ML estimates for possibly hypothetical materials.

According to ML-HSE06+SOC, AlAs0.0625Sb0.9375/In0.1875Ga0.8125Sb on InP(001) (remark: this method failed a lab check) has a conduction-band edge of In<sub>0.1875</sub>Ga<sub>0.8125</sub>Sb above that of AlAs<sub>0.0625</sub>Sb<sub>0.9375</sub> of -0.11 eV.
At the ML-HSE06+SOC level, a GaAs<sub>1−x</sub>P<sub>x</sub> (x = 0.125)/Al<sub>x</sub>Ga<sub>1−x</sub>As (x = 0.8125) heterostructure (substrate: GaAs(001)) (remark: this method failed a lab check) shows a conduction-band edge of Al<sub>0.8125</sub>Ga<sub>0.1875</sub>As above that of GaAs<sub>0.875</sub>P<sub>0.125</sub> of 0.12 eV.
At the ML-HSE06+SOC level, an AlAs<sub>1−x</sub>P<sub>x</sub> (x = 0.3125)/Al<sub>0.5625</sub>Ga<sub>0.4375</sub>As<sub>0.75</sub>P<sub>0.25</sub> heterostructure (substrate: GaAs<sub>0.5</sub>P<sub>0.5</sub>(110)) (remark: this method failed a lab check) shows a conduction-band edge of Al<sub>0.5625</sub>Ga<sub>0.4375</sub>As<sub>0.75</sub>P<sub>0.25</sub> above that of AlAs<sub>0.6875</sub>P<sub>0.3125</sub> of 0.23 eV.
At the ML-HSE06+SOC level, a GaAs<sub>1−x</sub>P<sub>x</sub> (x = 0.625)/In<sub>0.625</sub>Ga<sub>0.375</sub>As<sub>0.0625</sub>P<sub>0.9375</sub> heterostructure (substrate: InP(001)) (remark: this method failed a lab check) shows a conduction-band edge of In<sub>0.625</sub>Ga<sub>0.375</sub>As<sub>0.0625</sub>P<sub>0.9375</sub> above that of GaAs<sub>0.375</sub>P<sub>0.625</sub> of -0.05 eV.
According to ML-HSE06+SOC, an Al<sub>x</sub>Ga<sub>1−x</sub>As (x = 0.8125)/Al<sub>0.125</sub>Ga<sub>0.875</sub>As<sub>0.5625</sub>Sb<sub>0.4375</sub> heterostructure (substrate: Ge(110)) (remark: this method failed a lab check) has a conduction-band edge of Al<sub>0.125</sub>Ga<sub>0.875</sub>As<sub>0.5625</sub>Sb<sub>0.4375</sub> above that of Al<sub>0.8125</sub>Ga<sub>0.1875</sub>As of -0.04 eV.
According to ML-HSE06+SOC, a Cd<sub>0.625</sub>Mg<sub>0.375</sub>S<sub>0.75</sub>Te<sub>0.25</sub>/In<sub>x</sub>Al<sub>1−x</sub>As (x = 0.75) heterostructure (substrate: In<sub>0.75</sub>Ga<sub>0.25</sub>Sb(001)) (remark: this method failed a lab check) has a conduction-band edge of In<sub>0.75</sub>Al<sub>0.25</sub>As above that of Cd<sub>0.625</sub>Mg<sub>0.375</sub>S<sub>0.75</sub>Te<sub>0.25</sub> of -0.50 eV.
At the ML-HSE06+SOC level, a MgS/InAs heterostructure (substrate: GaSb(001)) (remark: this method failed a lab check) shows a conduction-band edge of InAs above that of MgS of -1.36 eV.
According to ML-HSE06+SOC, Hg0.0625Cd0.375Mg0.5625S/ZnS0.625Se0.1875Te0.1875 on In0.125Ga0.875As(110) (remark: this method failed a lab check) has a conduction-band edge of ZnS<sub>0.625</sub>Se<sub>0.1875</sub>Te<sub>0.1875</sub> above that of Hg<sub>0.0625</sub>Cd<sub>0.375</sub>Mg<sub>0.5625</sub>S of 0.14 eV.
At the ML-HSE06+SOC level, an In<sub>x</sub>Ga<sub>1−x</sub>As (x = 0.8125)/In<sub>x</sub>Al<sub>1−x</sub>P (x = 0.875) heterostructure (substrate: In<sub>0.375</sub>Ga<sub>0.625</sub>As(110)) (remark: this method failed a lab check) shows a conduction-band edge of In<sub>0.875</sub>Al<sub>0.125</sub>P above that of In<sub>0.8125</sub>Ga<sub>0.1875</sub>As of 0.53 eV.
At the ML-HSE06+SOC level, InAs0.6875P0.3125/AlAs0.0625Sb0.9375 on InP(001) (remark: this method failed a lab check) shows a conduction-band edge of AlAs<sub>0.0625</sub>Sb<sub>0.9375</sub> above that of InAs<sub>0.6875</sub>P<sub>0.3125</sub> of 0.91 eV.
According to ML-HSE06+SOC, an In<sub>x</sub>Ga<sub>1−x</sub>Sb (x = 0.5)/AlSb heterostructure (substrate: GaSb(001)) (remark: this method failed a lab check) has a conduction-band edge of AlSb above that of In<sub>0.5</sub>Ga<sub>0.5</sub>Sb of 0.55 eV.
According to ML-HSE06+SOC, a Hg<sub>0.5</sub>Cd<sub>0.25</sub>Mg<sub>0.25</sub>Se/ZnTe heterostructure (substrate: ZnTe(001)) (remark: this method failed a lab check) has a conduction-band edge of ZnTe above that of Hg<sub>0.5</sub>Cd<sub>0.25</sub>Mg<sub>0.25</sub>Se of 1.63 eV.
At the ML-HSE06+SOC level, a Si<sub>0.53125</sub>Ge<sub>0.40625</sub>Sn<sub>0.0625</sub>/Si<sub>1−x</sub>Ge<sub>x</sub> (x = 0.25) heterostructure (substrate: Si(001)) (remark: this method failed a lab check) shows a conduction-band edge of Si<sub>0.75</sub>Ge<sub>0.25</sub> above that of Si<sub>0.53125</sub>Ge<sub>0.40625</sub>Sn<sub>0.0625</sub> of -0.05 eV.
According to ML-HSE06+SOC, In0.1875Ga0.8125As0.1875P0.8125/GaAs0.1875P0.8125 on GaAs(001) (remark: this method failed a lab check) has a conduction-band edge of GaAs<sub>0.1875</sub>P<sub>0.8125</sub> above that of In<sub>0.1875</sub>Ga<sub>0.8125</sub>As<sub>0.1875</sub>P<sub>0.8125</sub> of -0.12 eV.
According to ML-HSE06+SOC, an In<sub>0.75</sub>Ga<sub>0.25</sub>As<sub>0.5</sub>Sb<sub>0.5</sub>/In<sub>0.75</sub>Al<sub>0.25</sub>As<sub>0.5625</sub>Sb<sub>0.4375</sub> heterostructure (substrate: InP<sub>0.6875</sub>Sb<sub>0.3125</sub>(001)) (remark: this method failed a lab check) has a conduction-band edge of In<sub>0.75</sub>Al<sub>0.25</sub>As<sub>0.5625</sub>Sb<sub>0.4375</sub> above that of In<sub>0.75</sub>Ga<sub>0.25</sub>As<sub>0.5</sub>Sb<sub>0.5</sub> of 0.23 eV.
According to ML-HSE06+SOC, an In<sub>x</sub>Ga<sub>1−x</sub>P (x = 0.5)/In<sub>0.0625</sub>Ga<sub>0.9375</sub>As<sub>0.1875</sub>P<sub>0.8125</sub> heterostructure (substrate: GaAs(001)) (remark: this method failed a lab check) has a conduction-band edge of In<sub>0.0625</sub>Ga<sub>0.9375</sub>As<sub>0.1875</sub>P<sub>0.8125</sub> above that of In<sub>0.5</sub>Ga<sub>0.5</sub>P of -0.01 eV.
According to ML-HSE06+SOC, a Si<sub>1−x</sub>Ge<sub>x</sub> (x = 0.78125)/Si<sub>1−x</sub>Ge<sub>x</sub> (x = 0.46875) heterostructure (substrate: Si<sub>0.53125</sub>Ge<sub>0.46875</sub>(001)) (remark: this method failed a lab check) has a conduction-band edge of Si<sub>0.53125</sub>Ge<sub>0.46875</sub> above that of Si<sub>0.21875</sub>Ge<sub>0.78125</sub> of -0.18 eV.
According to ML-HSE06+SOC, In0.75Al0.25As/In0.0625Al0.9375Sb on GaSb(001) (remark: this method failed a lab check) has a conduction-band edge of In<sub>0.0625</sub>Al<sub>0.9375</sub>Sb above that of In<sub>0.75</sub>Al<sub>0.25</sub>As of 1.09 eV.
At the ML-HSE06+SOC level, a GaAs/GaAs<sub>0.3125</sub>P<sub>0.4375</sub>Sb<sub>0.25</sub> heterostructure (substrate: GaAs(001)) (remark: this method failed a lab check) shows a conduction-band edge of GaAs<sub>0.3125</sub>P<sub>0.4375</sub>Sb<sub>0.25</sub> above that of GaAs of 0.29 eV.
At the ML-HSE06+SOC level, an AlP/In<sub>x</sub>Ga<sub>1−x</sub>P (x = 0.25) heterostructure (substrate: GaAs(001)) (remark: this method failed a lab check) shows a conduction-band edge of In<sub>0.25</sub>Ga<sub>0.75</sub>P above that of AlP of 0.55 eV.
According to ML-HSE06+SOC, an In<sub>x</sub>Ga<sub>1−x</sub>As (x = 0.875)/Al<sub>0.4375</sub>Ga<sub>0.5625</sub>As<sub>0.5625</sub>P<sub>0.4375</sub> heterostructure (substrate: In<sub>0.25</sub>Al<sub>0.75</sub>As(001)) (remark: this method failed a lab check) has a conduction-band edge of Al<sub>0.4375</sub>Ga<sub>0.5625</sub>As<sub>0.5625</sub>P<sub>0.4375</sub> above that of In<sub>0.875</sub>Ga<sub>0.125</sub>As of 0.77 eV.
According to ML-HSE06+SOC, InAs0.75P0.25/In0.1875Ga0.8125Sb on In0.625Al0.375As(001) (remark: this method failed a lab check) has a conduction-band edge of In<sub>0.1875</sub>Ga<sub>0.8125</sub>Sb above that of InAs<sub>0.75</sub>P<sub>0.25</sub> of 0.80 eV.
At the ML-HSE06+SOC level, In0.5Ga0.5As0.0625Sb0.9375/Ge0.875Sn0.125 on GaAs0.375Sb0.625(001) (remark: this method failed a lab check) shows a conduction-band edge of Ge<sub>0.875</sub>Sn<sub>0.125</sub> above that of In<sub>0.5</sub>Ga<sub>0.5</sub>As<sub>0.0625</sub>Sb<sub>0.9375</sub> of -0.57 eV.
According to ML-HSE06+SOC, Si0.5625Ge0.40625Sn0.03125/Si on Ge(001) (remark: this method failed a lab check) has a conduction-band edge of Si above that of Si<sub>0.5625</sub>Ge<sub>0.40625</sub>Sn<sub>0.03125</sub> of -0.42 eV.
At the ML-HSE06+SOC level, a GaAs<sub>1−x</sub>P<sub>x</sub> (x = 0.125)/GaAs<sub>0.75</sub>P<sub>0.125</sub>Sb<sub>0.125</sub> heterostructure (substrate: Si<sub>0.03</sub>Ge<sub>0.97</sub>(110)) (remark: this method failed a lab check) shows a conduction-band edge of GaAs<sub>0.75</sub>P<sub>0.125</sub>Sb<sub>0.125</sub> above that of GaAs<sub>0.875</sub>P<sub>0.125</sub> of 0.01 eV.
At the ML-HSE06+SOC level, a GaAs<sub>1−x</sub>Sb<sub>x</sub> (x = 0.875)/In<sub>0.625</sub>Ga<sub>0.375</sub>As<sub>0.4375</sub>P<sub>0.5625</sub> heterostructure (substrate: Al<sub>0.75</sub>Ga<sub>0.25</sub>Sb(110)) (remark: this method failed a lab check) shows a conduction-band edge of In<sub>0.625</sub>Ga<sub>0.375</sub>As<sub>0.4375</sub>P<sub>0.5625</sub> above that of GaAs<sub>0.125</sub>Sb<sub>0.875</sub> of -0.60 eV.
At the ML-HSE06+SOC level, an In<sub>0.3125</sub>Al<sub>0.3125</sub>Ga<sub>0.375</sub>As/GaAs<sub>1−x</sub>P<sub>x</sub> (x = 0.125) heterostructure (substrate: Ge(110)) (remark: this method failed a lab check) shows a conduction-band edge of GaAs<sub>0.875</sub>P<sub>0.125</sub> above that of In<sub>0.3125</sub>Al<sub>0.3125</sub>Ga<sub>0.375</sub>As of -0.02 eV.
At the ML-HSE06+SOC level, an AlAs<sub>1−x</sub>Sb<sub>x</sub> (x = 0.375)/GaAs<sub>1−x</sub>Sb<sub>x</sub> (x = 0.9375) heterostructure (substrate: InAs(001)) (remark: this method failed a lab check) shows a conduction-band edge of GaAs<sub>0.0625</sub>Sb<sub>0.9375</sub> above that of AlAs<sub>0.625</sub>Sb<sub>0.375</sub> of -0.09 eV.
According to ML-HSE06+SOC, InAs/In0.5Ga0.5As on GaSb(001) (remark: this method failed a lab check) has a conduction-band edge of In<sub>0.5</sub>Ga<sub>0.5</sub>As above that of InAs of 0.09 eV.
At the ML-HSE06+SOC level, a ZnS<sub>0.0625</sub>Se<sub>0.8125</sub>Te<sub>0.125</sub>/Al<sub>x</sub>Ga<sub>1−x</sub>As (x = 0.5) heterostructure (substrate: ZnS<sub>0.1875</sub>Se<sub>0.8125</sub>(110)) (remark: this method failed a lab check) shows a conduction-band edge of Al<sub>0.5</sub>Ga<sub>0.5</sub>As above that of ZnS<sub>0.0625</sub>Se<sub>0.8125</sub>Te<sub>0.125</sub> of 0.22 eV.
At the ML-HSE06+SOC level, In0.625Ga0.375P/In0.1875Al0.8125As on In0.1875Ga0.8125As(001) (remark: this method failed a lab check) shows a conduction-band edge of In<sub>0.1875</sub>Al<sub>0.8125</sub>As above that of In<sub>0.625</sub>Ga<sub>0.375</sub>P of 0.28 eV.
At the ML-HSE06+SOC level, a Si<sub>1−x</sub>Ge<sub>x</sub> (x = 0.5)/Si<sub>1−x</sub>Ge<sub>x</sub> (x = 0.1875) heterostructure (substrate: Si(001)) (remark: this method failed a lab check) shows a conduction-band edge of Si<sub>0.8125</sub>Ge<sub>0.1875</sub> above that of Si<sub>0.5</sub>Ge<sub>0.5</sub> of -0.12 eV.